In addition, the ML-estimated electrical resistivity of MnO3 (space group Pm-3m) is 8.1 μΩ cm.